All results below come from a machine-learned surrogate that estimates what the named method would give; none is a calculation or measurement. Some random noise has been added.

[ML-predicted r2SCAN] The interfacial work of separation for Cu(001) bonded to pseudobrookite-type Ta3N5(110) with 13.3 atoms of S per square nanometre in between (remark: not checked against measurements) is 0.3 J/m².
Here the relaxed work of separation (cost per unit area of detaching the film, with the impurity on the more favourable face) for the Pd(111)/rutile-type OsO2(110) junction incorporating Cl at a coverage of 2/3 ML (remark: not checked against measurements) is given by ML-predicted r2SCAN as 1.30 J/m².
This section concerns the Pt(111)/La-ended X1 oxyorthosilicate-type La2SiO5(010) junction incorporating 4.8e14 H atoms per square centimetre (remark: this method failed a lab check: a work of adhesion's change between two substrates), whose work of adhesion (energy per area to part the interface into relaxed surfaces, leaving the impurity where the energy is lower) in ML-predicted r2SCAN+rVV10 is 1.2 J/m2.
For the relaxed work of adhesion for Ru(0001)/B-ended ZrB2(0001) (aluminium diboride structure) with 7.7e14 atoms/cm² of Ti between film and substrate (remark: this method has passed no lab check, and failed one on pairs that react), the ML-predicted r2SCAN+rVV10 value is 5.1 J/m2.
The value we adopt for the ML-predicted r2SCAN+rVV10 interfacial work of separation (both surfaces relaxed, impurity retained by the one that binds it more strongly) of an interface holding 0.38 ML of N between Fe(110) and Sn-ended Zr2SnC(0001) (211 MAX structure) (remark: this method has passed no lab check, and failed one on pairs that react) is about 1.7 J/m2.
For an overlayer of CoAl(110) on Hf-ended HfB2(0001) (aluminium diboride structure) with 9.4 atoms/nm² of N at the buried interface (remark: this method has passed no lab check, and failed one on pairs that react), ML-predicted r2SCAN+rVV10 gives the film-substrate work of separation (including relaxation, with the impurity remaining on the surface where it is more stable) as about 2.9 J/m2.
Going by ML-predicted r2SCAN, the relaxed film-substrate work of separation for the Re(0001)/rutile-type SnO2(101) interface with 0.82 ML of N (remark: not checked against measurements) should be about 0.63 J/m².
The ML-predicted r2SCAN value of the relaxed separation work (lower of the values for leaving the impurity on the film or on the substrate) for Ni(001) on zinc blende-type SiC(110) with 9.3e14 N atoms per square centimetre trapped beneath the film (remark: not checked against measurements) is about 2.24 J/m2.
For a system consisting of the Ni(001)/B-type pentoxide-type Nb2O5(110) boundary decorated with 8.2 O atoms per square nanometre (remark: not checked against measurements), the ML-predicted r2SCAN relaxed separation energy per unit area is about 0.64 J/m2.
Based on ML-predicted r2SCAN+rVV10, the interfacial work of separation for an overlayer of Ag(111) on InTaO4(010) (wolframite structure) with O at a coverage of 0.45 ML at the buried interface (remark: this method failed a lab check: a work of adhesion's change between two substrates) is estimated at 1.2 J/m².
Applied to Ba(110) bonded to B-ended aluminium diboride-type VB2(0001) with F at 1.33 monolayer coverage in between (remark: not checked against measurements), ML-predicted r2SCAN gives the relaxed adhesion energy (work per area to split the interface, minimized over which surface keeps the impurity) as 2.5 J/m².
